Estimated by a model fitted to DFT

According to ML-predicted r²SCAN+rVV10, Na(110) on TaN(110) (rock salt structure) (remark: this method has passed no lab check, and failed one on pairs that react) has a work of separation (WoS) of 1.78 J/m2.
According to ML-predicted r²SCAN+rVV10, CuSe₂(101) on W₂B(001) has a work of interfacial separation of 4.12 J/m2.
According to ML-predicted r²SCAN+rVV10, CuAu(001) on SmRh(111) has a work of interfacial separation of 3.35 J/m2.
At the ML-predicted r²SCAN+rVV10 level, Pm-3m YPt3(110) on P-3m1 PtSe2(0001) shows a work of interfacial separation of 1.8 J/m2.